Machine-learning estimates, not calculations

ML-r²SCAN+rVV10 gives SrMoO$_4$(101) (I4$_1$/a) covered by Ca$_2$GeO$_4$(100) (Pnma) an interface separation energy of 1.27 J/m².